Output of a DFT surrogate for possibly hypothetical materials

With ML-r²SCAN+rVV10, we obtain for B₁₆H₈Ag₂F₆P₂O₄ (space group No. 15) a mean electron mass of 1.55 m_e.
Calculations on Au₆Sn₇Si₃P₁₂ (space group No. 35) with ML-r²SCAN+rVV10 yield a mean electron mass of 0.258 m_e.
Calculations on Fr₃LaBi₂O₆ (space group No. 164) with ML-r²SCAN+rVV10 yield a mean electron mass of 1.23 m_e.
Calculations on SrAg₃GaSe₄ (space group No. 12) with ML-r²SCAN, without spin-orbit coupling, over all directions yield a mean electron mass of 0.188 m_e.
With ML-r²SCAN+rVV10, we obtain for Sr₃GaAs₃ (space group No. 62) a mean electron mass of 0.35 m_e.
With ML-r2SCAN meta-GGA, we obtain for Cs₂SrTaO₃F₃ (space group No. 160) a mean electron mass of 1.18 m_e.
Calculations on In₁₈Sb₃AsP₁₄ (space group No. 156) with ML-r²SCAN+rVV10 yield a mean electron mass of 0.075 m_e.
With ML-r²SCAN+rVV10, we obtain for SrLuMg₆Sb₃O₄ (space group No. 139) a mean electron mass of 0.31 m_e.
With ML-r²SCAN+rVV10, we obtain for Pb₂Hf₃S₈ (space group No. 12) a mean electron mass of 0.66 m_e.
Calculations on Cs₂PtF₆ (space group No. 33) with ML-r2SCAN meta-GGA yield a mean electron mass of 9.6 m_e.
With ML-r²SCAN+rVV10, we obtain for Mg₆Ni₃Se₄S₂ (space group No. 62) a mean electron mass of 1.24 m_e.
Calculations on HgBeS₂ (space group No. 115) with ML-r2SCAN meta-GGA yield a mean electron mass of 0.226 m_e.
With ML-r²SCAN+rVV10, we obtain for C₁₂H₈MnN₂Te₃Sn (space group No. 2) a mean electron mass of 3.2 m_e.
Calculations on Ca₄Te₃S (space group No. 160) with ML-r²SCAN+rVV10 yield a mean electron mass of 0.84 m_e.
With ML-r2SCAN meta-GGA, we obtain for Sc₂Cr₂TiO₈ (space group No. 12) a mean electron mass of 3.6 m_e.
With ML-r2SCAN meta-GGA, we obtain for BaS₃O₁₀ (space group No. 14) a mean electron mass of 0.75 m_e.